RuPd4Al5 [P4/mmm] by ML-DFT (r2SCAN) -> interband part of Im ε(ω) at a photon energy of 1.25 eV 15
Pd3Ir6Zn2 [Im-3m] by ML-DFT (r2SCAN) -> interband part of Im ε(ω) at a photon energy of 1.25 eV 59
Sr3AgIn3Si2 [P-62m] by ML-DFT (r2SCAN) -> interband part of Im ε(ω) at a photon energy of 1.25 eV 35
Zn2Si3Ni12N7 [I-4] by ML-DFT (r2SCAN) -> interband part of Im ε(ω) at a photon energy of 1.25 eV 22
MgIn2Al3 [Cmmm] by ML-DFT (r2SCAN) -> interband part of Im ε(ω) at a photon energy of 1.25 eV 51
HfIrCu4 [F-43m] by ML-DFT (r2SCAN) -> interband part of Im ε(ω) at a photon energy of 1.25 eV 21
SrRhSb [P213] by ML-r2SCAN+rVV10 -> interband part of Im ε(ω) at a photon energy of 1.25 eV 22
Ir8Fe2B [C2/m] by ML-DFT (r2SCAN) -> interband part of Im ε(ω) at a photon energy of 1.25 eV 63